| formula | functional | remark | result |
|---|---|---|---|
| monoclinic AlNbO4 (20-1)/cubic ZrOS (100) | ML-r2SCAN+rVV10 with HSE06 band edges | - | barrier height for holes going from AlNbO4 to ZrOS -1.43 eV |
| cubic K2O (110)/PuBr3-type DyCl3 (010), lattice match 2 | ML-r2SCAN+rVV10 with HSE06 band edges | 4f levels left out | barrier height for holes going from K2O to DyCl3 3.59 eV |
| I4mm BaSrTi2O6(110) [perovskite (100)] on P4/nmm BiOF(001) | ML-r2SCAN+rVV10 with HSE06 band edges | - | barrier height for holes going from BaSrTi2O6 to BiOF 1.16 eV |
| hexagonal BeO (11-20)/SiC (110) [F-43m] | ML-r2SCAN+rVV10 with HSE06 band edges | - | barrier height for holes going from BeO to SiC -3.27 eV |
| tetragonal LaCuOS (001)/tetragonal SrTiN2 (001) | ML-r2SCAN+rVV10 with HSE06 band edges | - | barrier height for holes going from LaCuOS to SrTiN2 -0.14 eV |
| cubic GaSb (110)/rhombohedral MgAl2Se4 (0001) | ML-r2SCAN+rVV10 with HSE06 band edges | - | barrier height for holes going from GaSb to MgAl2Se4 0.74 eV |
| orthorhombic Ge2ON2 (110)/hexagonal ZnS (0001)A [4H polytype] | ML-r2SCAN+rVV10 with HSE06 band edges | - | barrier height for holes going from Ge2ON2 to ZnS -1.03 eV |
| CaFe2O4-type SrIn2O4 (100)/trigonal Se (10-10) | ML-r2SCAN+rVV10 with HSE06 band edges | - | barrier height for holes going from SrIn2O4 to Se -1.72 eV |
| hexagonal PbI2 (0001)/orthorhombic AgCu2PS4 (010) | ML-r2SCAN+rVV10 with HSE06 band edges | - | barrier height for holes going from PbI2 to AgCu2PS4 -0.63 eV |
| orthorhombic Si2CN4 (100)/rhombohedral ScAlCO (01-12) | ML-r2SCAN+rVV10 with HSE06 band edges | - | barrier height for holes going from Si2CN4 to ScAlCO -2.63 eV |
| rock-salt LiF (100)/tetragonal ZnSiAs2 (100) | ML-r2SCAN+rVV10 with HSE06 band edges | - | barrier height for holes going from LiF to ZnSiAs2 -4.44 eV |
| cubic AlP (100)/trigonal Si3N4 (10-10) | ML-r2SCAN+rVV10 with HSE06 band edges | - | barrier height for holes going from AlP to Si3N4 1.02 eV |
| tetragonal SrCu2O2 (100)/cubic Si (110), lattice match 2 | ML-r2SCAN+rVV10 with HSE06 band edges | - | barrier height for holes going from SrCu2O2 to Si -0.78 eV |
| cubic Ge (100)/orthorhombic CaTiO3 (001) | ML-r2SCAN+rVV10 with HSE06 band edges | - | barrier height for holes going from Ge to CaTiO3 3.83 eV |
| rhombohedral CaPtF6 (01-12)/orthorhombic AlGaN2 (110) [wurtzite (10-10)], lattice match 2 | ML-r2SCAN+rVV10 with HSE06 band edges | - | barrier height for holes going from CaPtF6 to AlGaN2 -2.07 eV |
| I222 Ag2BaSnS4(001) on Fm-3m K2PtCl6(100) | ML-r2SCAN+rVV10 with HSE06 band edges | - | barrier height for holes going from Ag2BaSnS4 to K2PtCl6 2.00 eV |
| tetragonal AgAlSe2 (101)/trigonal SiO2 (10-11), lattice match 2 | ML-r2SCAN+rVV10 with HSE06 band edges | - | barrier height for holes going from AgAlSe2 to SiO2 3.51 eV |
| TiO2 (101) [I41/amd]/cubic InP (111)B | ML-r2SCAN+rVV10 with HSE06 band edges | - | barrier height for holes going from TiO2 to InP -2.87 eV |
| cubic SnTe (100)/tetragonal CdZnTe2 (001) [zincblende (100)], lattice match 2 | ML-r2SCAN+rVV10 with HSE06 band edges | - | barrier height for holes going from SnTe to CdZnTe2 0.69 eV |
| tetragonal MgF2 (110)/cubic BaO (100), lattice match 2 | ML-r2SCAN+rVV10 with HSE06 band edges | - | barrier height for holes going from MgF2 to BaO -6.29 eV |
| orthorhombic LaYO3 (001)/cubic Rb2SnCl6 (111) | ML-r2SCAN+rVV10 with HSE06 band edges | - | barrier height for holes going from LaYO3 to Rb2SnCl6 2.18 eV |
| trigonal La2O3 (01-11)/tetragonal La2O2Te (101) | ML-r2SCAN+rVV10 with HSE06 band edges | - | barrier height for holes going from La2O3 to La2O2Te -2.46 eV |
| R-3m RbLuS2(10-11) on Pm-3m BaSnO3(100) | ML-r2SCAN+rVV10 with HSE06 band edges | - | barrier height for holes going from RbLuS2 to BaSnO3 1.38 eV |
| monoclinic Gd3BiO3 (100)/cubic Si (100), lattice match 2 | ML-r2SCAN+rVV10 with HSE06 band edges | 4f levels left out | barrier height for holes going from Gd3BiO3 to Si 1.01 eV |
| rhombohedral GeSb2Te4 (0001)/cubic AgBr (100) | ML-r2SCAN+rVV10 with HSE06 band edges | - | barrier height for holes going from GeSb2Te4 to AgBr 0.61 eV |
| cubic BaSnO3 (110)/cubic ZrO2 (111), lattice match 2 | ML-r2SCAN+rVV10 with HSE06 band edges | - | barrier height for holes going from BaSnO3 to ZrO2 -0.40 eV |
| cubic CaS (100)/orthorhombic Sr2Ta2O7 (010), lattice match 2 | ML-r2SCAN+rVV10 with HSE06 band edges | - | barrier height for holes going from CaS to Sr2Ta2O7 2.42 eV |
| P63/mmc InGaO3(0001) on F-43m InP(110) | ML-r2SCAN+rVV10 with HSE06 band edges | - | barrier height for holes going from InGaO3 to InP -2.55 eV |
| orthorhombic Na3AgO2 (112)/cubic CdS (110) | ML-r2SCAN+rVV10 with HSE06 band edges | - | barrier height for holes going from Na3AgO2 to CdS 1.05 eV |
| R3m InSe(0001) on Fm-3m SrS(100) | ML-r2SCAN+rVV10 with HSE06 band edges | - | barrier height for holes going from InSe to SrS -0.28 eV |
| hexagonal Al5C3N (0001)/tetragonal MgSiAs2 (100) | ML-r2SCAN+rVV10 with HSE06 band edges | - | barrier height for holes going from Al5C3N to MgSiAs2 -0.67 eV |
| P4/nmm BiOBr(001) on P63/mmc MoTe2(0001) | ML-r2SCAN+rVV10 with HSE06 band edges | - | barrier height for holes going from BiOBr to MoTe2 -2.67 eV |